Formula & Space group & Case & Functional & Remark & Result \\
\hline
ullmannite-type IrBiSe & - & N substituting for Se (N$_{Se}$) & ML-r2SCAN with HSE06 band edges & further charges may be stable & acceptor ionization energy (0/−1) 0.70 eV \\
monoclinic Ga$_{2}$Sc$_{2}$Sr$_{3}$N$_{6}$ & P2$_{1}$/c & - & ML-r²SCAN & - & electronic contribution to the dielectric constant from r2SCAN 5.75 \\
W$_{3}$Sc gate on a-HfO$_{2}$, interfacial oxygen 7 nm⁻² & - & - & ML-r²SCAN & a learned potential made the glass & unrelaxed work of separation 3.51 J m-2 \\
Y4IrTe3 & Cmmm & (001) surface & ML-r²SCAN & - & CO adsorption energy using the regularized-restored SCAN (r²SCAN) functional -1.89 eV \\
hexagonal TaTi$_{2}$HfN$_{4}$ & P-6m2 & - & ML-r²SCAN & - & estimated electronic band gap 0.00 eV \\
monoclinic Na$_{2}$SiS$_{3}$ & Cm & - & ML-HSE06 & - & estimated electronic band gap 4.03 eV \\
Re(0001)/antifluorite-structured Li$_{2}$O(111) interface & - & - & ML-r2SCAN+rVV10 with HSE06 band edges & - & electron barrier height 5.10 eV \\
monoclinic MgCa$_{3}$Ba$_{2}$Se$_{6}$ & Cm & - & ML-r²SCAN & without LO-TO splitting & top zone-centre optical mode 251 1/cm \\
monoclinic HgBa$_{2}$O$_{2}$Cl$_{2}$ & C2/m & - & ML-HSEsol & without LO-TO splitting & top zone-centre optical mode 650 1/cm \\
SiGe (87.5% Ge)/SiGe (31.25% Ge) heterojunction on a (001) Si$_{0.5}$Ge$_{0.5}$ substrate & - & - & ML-HSE06 with spin–orbit coupling & this method failed a lab check & electron barrier from the first layer into the second layer -0.38 eV \\
monoclinic MoCdTe$_{2}$ & C2/m & neutral Mo vacancy (V$_{Mo}$), at the Mo-rich extreme & ML-r2SCAN+rVV10 & - & E$_{f}$ 1.23 eV \\
Ge solute in Cu at 500 K & - & - & ML-r²SCAN & - & GB segregation free energy -0.39 eV \\
In$_{0.125}$Ga$_{0.875}$As$_{0.0625}$Sb$_{0.9375}$/GaSb heterojunction on a (001) In$_{0.375}$Al$_{0.625}$As substrate & - & - & ML-HSE06 with spin–orbit coupling & this method failed a lab check & hole barrier from the first layer into the second layer 0.01 eV \\
Ba4Pt3TiO12 & I4mm & Ba migration by the vacancy mechanism, charge: 2, path: the easiest & ML-r2SCAN on a learned potential's paths & - & diffusion barrier 3.63 eV \\
orthorhombic FeLa$_{3}$O$_{6}$ & Cmc2$_{1}$ & - & ML-r2SCAN+U and HSE06 & - & ε$_{∞}$ 3.99 \\
Mg solute in Al at 900 K & - & - & ML-r²SCAN & - & GB segregation free energy -0.31 eV \\
amorphous SiO$_{2}$/HfO$_{2}$ interface modified by an oxide layer of 75 at.% La and 25 at.% W on a cation basis & - & - & ML-r²SCAN & a learned potential made the glass; this method failed a lab check; the HfO2 is largely crystalline & threshold voltage shift -0.503 V \\
amorphous Si68Mg32 oxynitride with 62% N & - & - & ML-r2SCAN with HSE06's shift & a learned potential made the glass; this method failed a lab check & estimated Tauc gap 4.83 eV \\
cubic InP(100) covered by bcc Cs(110) & - & - & ML-r2SCAN+rVV10 with HSE06 band edges & this method failed a lab check & electron barrier height 0.05 eV \\
cubic KCl(100)/monoclinic TaON(111) heterojunction & - & - & ML-r2SCAN+rVV10 with HSE06 band edges & - & hole barrier from the film into the substrate -1.00 eV \\
tetragonal MnFe$_{8}$ & I4/mmm & (1 1 0) face & ML-r²SCAN & - & E$_{vac}$ − E$_{F}$ 4.72 eV \\
PtNb & Imma & (112) surface & ML-RPBE & - & RPBE-calculated adsorption energy E$_{ads}$ for OH -1.25 eV \\
monoclinic C$_{18}$H$_{6}$I$_{2}$N$_{2}$O$_{2}$ & P2$_{1}$/c & - & ML-r2SCAN+rVV10 & - & average electron effective mass 3.7 mₑ \\
BaCu6Ge2S8 & Pbcm & Ir on Cu's site, in the growth that favours it most & ML-r2SCAN with HSE06 band edges & further charges may be stable & formation energy (E$_{F}$ = E$_{g}$/2) 2.33 eV \\